Machine-learning estimates, not calculations

When Pm-3m Ti3AlN(110) on Fm-3m SrSe(100) is calculated with ML-r2SCAN+rVV10 (remark: this method failed a lab check: work of separation), the work of separation is 1.2 J/m².
We ran ML-r2SCAN+rVV10 on P-31m Ta2N(0001) on Pm-3m HoTl(111) and found that its work of separation is 3.4 J/m².
When a Nb₂GaC(0001)/Ru₅Si₃(110) junction is calculated with ML-r2SCAN+rVV10, the work of separation is 5.3 J/m².
When a cubic CdSe(100)/BaMg₂P₂(101̄1) junction is calculated with ML-r2SCAN+rVV10, the work of separation is 1 J/m².
When a SiSe₂(100)/CdP₂(100) junction is calculated with ML-r2SCAN+rVV10, the work of separation is 0.2 J/m².
We ran ML-r2SCAN+rVV10 on a film of Mg(0001) on wolframite-type InTaO₄(010) (remark: this method failed a lab check: a work of adhesion's change between two substrates) and found that its work of separation is 1.8 J/m².
When a film of Ni(001) on tugarinovite-type MoO₂(010) is calculated with ML-r2SCAN+rVV10 (remark: this method has passed no lab check, and failed one on pairs that react), the work of separation is 2.2 J/m².
We ran ML-r2SCAN+rVV10 on a β-Co(100)/MnAl(001) junction and found that its work of separation is 4.5 J/m².